Surrogate-model predictions

- tetragonal MoO2 (101)/orthorhombic PtSi (100) interface: ML-estimated r2SCAN+rVV10 W_sep 2 J m-2
- fcc Cu (100)/trigonal SrGeTeO6 (0001) interface: ML-estimated r2SCAN+rVV10 (remark: this method failed a lab check: work of separation) W_sep 0.4 J m-2
- C2/m Nb6C5(11-1) on P-3m1 TiSe2(0001): ML-estimated r2SCAN+rVV10 W_sep 1.9 J m-2
- rock-salt NdTe (100)/tetragonal MgH2 (100) interface: ML-estimated r2SCAN+rVV10 (remark: this method failed a lab check: work of separation) W_sep 0.8 J m-2
- rhombohedral Ni3Se2 (01-12)/orthorhombic Mo2C (010) interface: ML-estimated r2SCAN+rVV10 W_sep 2.8 J m-2
- I41/amd Mo2N(001) on Pm-3m YZn(100): ML-estimated r2SCAN+rVV10 W_sep 2.9 J m-2
- cubic AlP (110)/cubic LiBr (110) interface: ML-estimated r2SCAN+rVV10 W_sep 0.9 J m-2
- P63/mmc Ho(0001) on P-3m1 HfTe2(0001): ML-estimated r2SCAN+rVV10 W_sep 1.6 J m-2
- hexagonal Zr (10-11)/orthorhombic Ba3P4 (110) interface: ML-estimated r2SCAN+rVV10 (remark: this method failed a lab check: work of separation) W_sep 2.1 J m-2
- OsB2 (210) with a Fe (110) overlayer: ML-estimated r2SCAN+rVV10 (remark: this method has passed no lab check, and failed one on pairs that react) W_sep 3.8 J m-2
- P63mc MoN(10-10) on Pm-3m LaPd3(100): ML-estimated r2SCAN+rVV10 W_sep 3 J m-2
- hexagonal Zr (10-10)/tetragonal Hf2Si (101) interface: ML-estimated r2SCAN+rVV10 W_sep 3.6 J m-2
- bcc Mo (110)/cubic LaB6 (111) interface: ML-estimated r2SCAN+rVV10 W_sep 3.5 J m-2
- cubic TiRu (100)/cubic SrPd2 (100) interface: ML-estimated r2SCAN+rVV10 W_sep 3.5 J m-2
- orthorhombic Nb3B4 (001)/hexagonal MnAs (10-10) interface: ML-estimated r2SCAN+rVV10 W_sep 2.8 J m-2
- lorándite TlAsS2 (001)/cubic CrN (100) interface: ML-estimated r2SCAN+rVV10 W_sep 0.8 J m-2
- P41212 Ti5Si4(100) on Pm-3m CoGa(111): ML-estimated r2SCAN+rVV10 W_sep 4.8 J m-2
- Pnma TiSi(210) on P63mc CdS(11-20): ML-estimated r2SCAN+rVV10 (remark: this method failed a lab check: work of separation) W_sep 1.1 J m-2
- Ta-terminated Ta2N (10−11) with an Al3Sc (111) overlayer: ML-estimated r2SCAN+rVV10 (remark: this method has passed no lab check, and failed one on pairs that react) W_sep 3.5 J m-2
- CsCl-type YbPd (110)/C40 NbGe2 (0001) interface: ML-estimated r2SCAN+rVV10 W_sep 2.4 J m-2
- tetragonal Ti5Si4 (001)/α-MoB (001) interface: ML-estimated r2SCAN+rVV10 W_sep 3.9 J m-2
- β-TeO3 (11-20)/trigonal HfS2 (0001) interface: ML-estimated r2SCAN+rVV10 W_sep 0.9 J m-2
- rhombohedral Al2O3 (0001)/trigonal MgI2 (01-11) interface: ML-estimated r2SCAN+rVV10 W_sep 1.1 J m-2
- hexagonal WC (10-10)/cubic SrF2 (110) interface: ML-estimated r2SCAN+rVV10 (remark: this method failed a lab check: work of separation) W_sep 0.5 J m-2
- hexagonal C (0001)/hexagonal ZnO (0001)A interface: ML-estimated r2SCAN+rVV10 (remark: this method failed a lab check: work of separation) W_sep 0.4 J m-2
- orthorhombic Y3Ge4 (001)/pyroxene-type BiGaO3 (100) interface: ML-estimated r2SCAN+rVV10 (remark: this method failed a lab check: work of separation) W_sep 2.3 J m-2
- orthorhombic CoGe2 (111)/monoclinic CuAl (001) interface: ML-estimated r2SCAN+rVV10 W_sep 2.8 J m-2
- Pm-3m TmIn3(111) on I4/mcm CuAl2(110): ML-estimated r2SCAN+rVV10 W_sep 1.9 J m-2
- orthorhombic Pt2Ge3 (100)/tetragonal Mn2Au (103) interface: ML-estimated r2SCAN+rVV10 W_sep 2.5 J m-2
- hexagonal C (0001)/hexagonal GaN (0001)A interface: ML-estimated r2SCAN+rVV10 (remark: this method failed a lab check: work of separation) W_sep 0.5 J m-2
- Pa-3 CuS2(100) on Pm-3m BaNbO3(100): ML-estimated r2SCAN+rVV10 W_sep 1.8 J m-2
- P63/mcm Zr5Ge3(0001) on P4/mmm TiAl(110): ML-estimated r2SCAN+rVV10 W_sep 2.9 J m-2